compound & symmetry & case & functional & remark & result \\
\hline
SiGe (Ge content 87.5%)–InGaP (In content 43.75%) heterointerface on a (001) AlP0.8125Sb0.1875 substrate & - & - & ML-HSE06 + spin-orbit coupling & this method failed a lab check & valence band lineup (Si0.125Ge0.875 measured from In0.4375Ga0.5625P) 0.9 eV \\
Cu2CaO4 & Cmmm & (021)-oriented surface & ML-RPBE & - & ΔE_H (RPBE) -1.4 eV \\